{"compound": "crystalline HfAlC2 on amorphous HfO2", "method": "ML-r2SCAN", "remark": "a learned potential made the glass", "unrelaxed work of separation [J m-2]": 3.27}
{"compound": "Bi3W gate electrode on HfO2", "method": "ML-r2SCAN", "remark": "a learned potential made the glass", "unrelaxed work of separation [J m-2]": 0.22}
{"compound": "Ta3Ba gate electrode on Al2O3", "method": "ML-r2SCAN", "remark": "a learned potential made the glass", "unrelaxed work of separation [J m-2]": 1.88}
{"compound": "AlMo gate electrode on ZrO2, with 4.5 O/nm² at the interface", "method": "ML-r2SCAN", "remark": "a learned potential made the glass", "unrelaxed work of separation [J m-2]": 3.20}
{"compound": "TcPb on amorphous HfO2 with 4.5 O/nm² between them", "method": "ML-r2SCAN", "remark": "a learned potential made the glass", "unrelaxed work of separation [J m-2]": 1.74}
{"compound": "crystalline Ni3Ir gate electrode on ZrO2, with 7 O/nm² at the interface", "method": "ML-r2SCAN", "remark": "a learned potential made the glass", "unrelaxed work of separation [J m-2]": 2.07}
{"compound": "crystalline OsPt gate electrode on HfO2, with 7 O/nm² at the interface", "method": "ML-r2SCAN", "remark": "a learned potential made the glass", "unrelaxed work of separation [J m-2]": 1.82}
{"compound": "W3Ni gate electrode on Al2O3", "method": "ML-r2SCAN", "remark": "a learned potential made the glass", "unrelaxed work of separation [J m-2]": 2.23}
{"compound": "WTi gate electrode on Al2O3", "method": "ML-r2SCAN", "remark": "a learned potential made the glass", "unrelaxed work of separation [J m-2]": 3.48}
{"compound": "NbSi gate electrode on ZrO2", "method": "ML-r2SCAN", "remark": "a learned potential made the glass", "unrelaxed work of separation [J m-2]": 1.82}
{"compound": "Mo3Ru gate electrode on HfO2", "method": "ML-r2SCAN", "remark": "a learned potential made the glass", "unrelaxed work of separation [J m-2]": 2.72}
{"compound": "crystalline Hf3TaC4 gate electrode on HfO2", "method": "ML-r2SCAN", "remark": "a learned potential made the glass", "unrelaxed work of separation [J m-2]": 1.99}